Formula & Functional & Remark & φBn [eV] \\
\hline
Ag3Sn/ZnO(0001) contact & ML-r2SCAN with HSE06 band edges & this method failed a lab check & -0.22 \\
NbPd3/InAlAs2(001) contact & ML-r2SCAN with HSE06 band edges & this method failed a lab check & 0.61 \\
ZrIr2 on ZnO(10-10) & ML-r2SCAN with HSE06 band edges & this method failed a lab check & -0.27 \\
AuPb2 on β-Ga2O3(100) & ML-r2SCAN with HSE06 band edges & this method failed a lab check & 0.35 \\
α-FeSi2/c-BN(110) contact & ML-r2SCAN with HSE06 band edges & this method failed a lab check & 2.94 \\
CaGe/Ge(100) contact & ML-r2SCAN with HSE06 band edges & this method failed a lab check & 0.49 \\
LaZn4 on Si(001) & ML-r2SCAN with HSE06 band edges & this method failed a lab check & 0.28 \\
ZrIr2/ZnO(000-1) contact & ML-r2SCAN with HSE06 band edges & this method failed a lab check & 0.15 \\
ZrAs on diamond(111) & ML-r2SCAN with HSE06 band edges & this method failed a lab check & 4.11 \\
HfRh3/InAs(110) contact & ML-r2SCAN with HSE06 band edges & this method failed a lab check & -0.37 \\
V3Ir/AlGaSb2(001) contact & ML-r2SCAN with HSE06 band edges & this method failed a lab check & 0.61 \\
Rh2Si on GaN(000-1) & ML-r2SCAN with HSE06 band edges & this method failed a lab check & 1.05 \\
Ti3Pt/In2AsP(001) contact & ML-r2SCAN with HSE06 band edges & this method failed a lab check & -0.04 \\
C49-TiSi2/O-terminated diamond(110) contact & ML-r2SCAN with HSE06 band edges & this method failed a lab check & 3.18 \\
InP3/4H-SiC(0001) contact & ML-r2SCAN with HSE06 band edges & this method failed a lab check & 0.77 \\
Ti5Si3 on ZnO(000-1) & ML-r2SCAN with HSE06 band edges & this method failed a lab check & 0.14 \\
VH2 on α-Ga2O3(0001) & ML-r2SCAN with HSE06 band edges & this method failed a lab check & 0.74 \\
NbZn3/InAs(100) contact & ML-r2SCAN with HSE06 band edges & this method failed a lab check & -0.39 \\
YSb/GaN(10-10) contact & ML-r2SCAN with HSE06 band edges & this method failed a lab check & 0.89 \\
WB2/β-Ga2O3(100) contact & ML-r2SCAN with HSE06 band edges & this method failed a lab check & 0.27 \\
Hf/6H-SiC(0001) contact & ML-r2SCAN with HSE06 band edges & this method failed a lab check & 0.80 \\
Zr3In/N-terminated diamond(110) contact & ML-r2SCAN with HSE06 band edges & this method failed a lab check & 2.77 \\
HfRh/GaN(0001) contact & ML-r2SCAN with HSE06 band edges & this method failed a lab check & 0.67 \\
Gd on GaN(0001) & ML-r2SCAN with HSE06 band edges & this method failed a lab check; 4f levels left out & 0.87 \\
CrB/In2AsP(110) contact & ML-r2SCAN with HSE06 band edges & this method failed a lab check & -0.23 \\
Y2Au on O-terminated diamond(111) & ML-r2SCAN with HSE06 band edges & this method failed a lab check & 4.34 \\
Rh3Se8/Si(100) contact, with segregated Te & ML-r2SCAN with HSE06 band edges & this method failed a lab check & 0.25 \\
Ti3SiC2/O-terminated diamond(100) contact & ML-r2SCAN with HSE06 band edges & this method failed a lab check & 3.66 \\
AuZn/Si(110) contact, with segregated N & ML-r2SCAN with HSE06 band edges & this method failed a lab check & 0.70 \\
YCu5/SiGe(100) contact & ML-r2SCAN with HSE06 band edges & this method failed a lab check & 0.38 \\
HfNi2Si2 on β-Ga2O3(001) & ML-r2SCAN with HSE06 band edges & this method failed a lab check & 0.13 \\
Ti5Ge3 on Si(111) & ML-r2SCAN with HSE06 band edges & this method failed a lab check & 0.36 \\